About these data: all values are estimated by a machine-learned model of the named method and are neither calculated nor measured. Some random noise has been added.

Q: What is the ML-HSE06 binding energy (positive if they attract) (between neutral defects) for a silver interstitial defect next to a nickel interstitial defect in diamond cubic Si (Fd-3m)? A: about 0.4 eV.
We report the ML-HSE06 E_b for neutral pair from neutral constituents (isolated defects minus complex) for Ta on Si's site next to interstitial N in zinc-blende SiGe (F-43m, an ordered alloy) as 2.9 eV.
Evaluating the attachment energy (one extra neutral interstitial joining a neutral cluster, positive if bound) for a monovacancy with three Mg substituted in its first shell in Si-I after capturing the Nb_i defect with ML-HSE06 gives 2.1 eV.
ML-HSE06 predicts the binding energy (positive if they attract) (between neutral defects) for F on Ge's site next to interstitial vanadium in zinc-blende SiGe (F-43m, an ordered alloy) to be about 2.13 eV.
As for a dopant-vacancy complex of composition Mg4V in diamond cubic Si after capturing an extra oxygen atom between lattice sites, the incremental binding energy (separate cluster and interstitial minus the combined complex, all neutral) with ML-HSE06 comes out at 3.7 eV.
Property: binding energy (positive if they attract) (between neutral defects); system: Mn on Si's site next to interstitial Pt in diamond cubic Si (Fd-3m); ML-HSE06 value: about 3.38 eV.
Checked the ML-HSE06 cluster binding energy (isolated neutral vacancy and dopants minus the neutral cluster) for the dopant-decorated vacancy BiSn2V in α-Ge and got 3.0 eV.
The ML-HSE06 prediction for the E_b (neutral defects, energy released on pairing) of Zr on Si's site next to interstitial Zn in zinc-blende SiGe (F-43m, an ordered alloy) is 2.8 eV.
With ML-HSE06, the pair binding energy (> 0 is attractive) for neutral pair from neutral constituents for a vacancy–La defect pair (V_Ge–La_Ge) in zinc blende Si0.5Ge0.5 (F-43m, No. 216, ordered alloy structure) is 3.1 eV.
ML-HSE06 predicts the binding energy (positive if they attract) (between neutral defects) for the Cr_Si-Cr_Si associate in zinc blende Si0.5Ge0.5 (F-43m, ordered alloy phase) to be 0.6 eV.
With the ML-HSE06 functional, the association energy (neutral defects, positive = bound) for a nearest-neighbor Se_Si–Pt_i pair in silicon works out to 1.06 eV.
For the pairing energy for neutral defects (positive = bound) of the cadmium–platinum complex (Cd_Ge–Pt_Ge) in α-Ge, ML-HSE06 yields 0.5 eV.
Next is the Sn-Y pair (Sn_Ge–Y_Ge) in zincblende SiGe (ordered alloy), where ML-HSE06 puts the binding energy (positive if they attract) (between neutral defects) at 0.22 eV.
For the binding energy Eb for neutral defects (isolated defects minus complex) for a defect pair of an interstitial Ti atom and a Na substitutional in diamond cubic elemental silicon, the ML-HSE06 value is 2.6 eV.
